Values estimated by a neural network for possibly hypothetical materials (not first-principles results):

With ML-r²SCAN+rVV10, we obtain for Mg(0001) bonded to MoB(110) (remark: this method failed a lab check) an interfacial cleavage energy of 2.36 J/m2.
Calculations on Au(111) bonded to Ti-terminated Ti$_{2}$SnC(0001) with ML-r²SCAN+rVV10 (remark: this method failed a lab check) yield an interfacial cleavage energy of 4.35 J/m2.